SrLa2Zn9 (R-3m) by ML-r²SCAN => minimum plasma energy ħω_p 3.85 eV